{"compound": "CrO", "space_group": "Pmmn", "method": "ML-r2SCAN+U", "remark": "without LO-TO splitting", "ω_max(Γ) [cm-1]": 590}
{"compound": "CuAuGa2Te4", "space_group": "I-4", "method": "ML-r2SCAN and r2SCAN+rVV10", "static k value": 15.7}
{"compound": "vergasovaite (Cu3MoO5(SO4))", "method": "ML-hybrid DFT (HSE06)", "electronic part of the relative permittivity (εel)": 3.60}
{"compound": "CuAl (001) [C2/m]/Ag2O (110) [Pn-3m] interface", "method": "ML-r2SCAN+rVV10 with HSE06 band edges", "remark": "this method failed a lab check", "n-type Schottky barrier height [eV]": 0.05}
{"compound": "(100)-oriented ScGa4Cu surface", "space_group": "F-43m", "method": "ML-DFT (r2SCAN)", "workfunction [eV]": 4.28}
{"compound": "La2Y2CuMoPd7", "space_group": "C2/m", "method": "ML-DFT (r2SCAN)", "K0 [GPa]": 105}
{"compound": "(102)-oriented CuInSi2N4 surface", "space_group": "I-42m", "method": "ML-r2SCAN+rVV10", "VBM depth below vacuum [eV]": 4.75}
{"compound": "Na2Cr2NpS6", "space_group": "C2/m", "system": "Na and Np on each other's sites, charge: 0", "method": "ML-DFT (r2SCAN)", "site-exchange energy for two neighboring atoms [eV]": 1.34}
{"compound": "NaScSnO4", "space_group": "P21/c", "system": "Na migration by the interstitial mechanism, charge: 2, path: the easiest", "method": "ML-r2SCAN on a learned potential's paths", "activation energy for migration [eV]": 0.35}
{"compound": "Al3Sc3O", "space_group": "Fd-3m", "method": "ML-r2SCAN+rVV10", "enthalpy of formation [eV/atom]": -1.27}
{"compound": "Ba6SbTe2Br3", "space_group": "Cm", "method": "ML-hybrid DFT (HSE06)", "estimated bandgap energy [eV]": 0.00}
{"compound": "amorphous Ti oxynitride with 18% N", "method": "ML-r2SCAN+rVV10", "remark": "a learned potential made the glass", "mass density ρm [g/cc]": 4.07}
{"compound": "In2Se3", "space_group": "Cc", "system": "Sn on In's site, in the growth that favours it most", "method": "ML-r2SCAN+rVV10 with HSE06 band edges", "remark": "further charges may be stable", "midgap formation energy [eV]": 0.37}
{"compound": "(151)-oriented Hf2V5Ni3 surface", "space_group": "P2/m", "method": "ML-DFT (r2SCAN)", "r2SCAN-calculated carbon adsorption energy ΔE_C [eV]": 0.21}
{"compound": "(110)-oriented K2CuCo2(SH)S3 surface", "space_group": "Aem2", "method": "an ML model of the study of adsorption in HSE06 (starting from r2SCAN's structures)", "adsorption energy E_ads of N at the HSE06 level [eV]": 1.72}
{"compound": "Co8PdS8", "space_group": "Fm-3m", "system": "S migration by the vacancy mechanism, path: the easiest", "method": "ML-r2SCAN on a learned potential's paths", "activation energy for migration [eV]": 2.21}